Neural-network predictions for materials that may not exist

Within ML-r2SCAN+rVV10 with HSE06 band edges, AlP (110) (F-43m) contacted by TiSi (110) (Pnma) (remark: this method failed a lab check) is found to have an electron injection barrier of 0.7 eV.
The (110) surface plane of Cs2PbO3 [Cmc2_1] was studied in ML-r2SCAN+rVV10, where its ionization potential equals 3.3 eV.
Within ML-r²SCAN, Sm4GeCN4O4 [P3m1] is found to have an εs of 14.
The (001) surface plane of Zr8OAs4 [P-4m2] was studied in an ML model of the study of adsorption in HSE06+D4 (starting from r2SCAN's structures), where its energy change on hydrogen adsorption using the HSE06 hybrid functional with Grimme's D4 dispersion equals -1.0 eV.